# Surrogate-model predictions (not simulated directly)

[ML-r2SCAN] Sc10InPt4Rh (space group #55): reflectance (450 nm) = 43 %